# Properties predicted by machine learning for possibly hypothetical materials (not calculations)

We ran ML-r2SCAN+U on triclinic K4FeCo2BO5 (#1) and found that its bulk modulus K is 41.9 GPa. We ran ML-r2SCAN+U on Mn4Fe3AgMo3O18 (Im-3) and found that its bulk modulus K is 161 GPa. When trigonal MnNb2Si4N9 (#156) is calculated with ML-r²SCAN, the bulk modulus K is 104 GPa. We ran ML-r2SCAN+rVV10 on triclinic Te3Pt2Se7SO9 (#2) and found that its bulk modulus K is 22.6 GPa. We ran ML-r²SCAN on Ba2Sr2SiIrC4 (P312) and found that its bulk modulus K is 59 GPa. When tetragonal Ni4CuAl3 (#123) is calculated with ML-r²SCAN, the bulk modulus K is 182 GPa. When orthorhombic Hf4Zr3Ge3Ir2Pd2 (#58) is calculated with ML-r²SCAN, the bulk modulus K is 161 GPa. We ran ML-r2SCAN+U on triclinic Sr2TiMoO6 (#2) and found that its bulk modulus K is 182 GPa.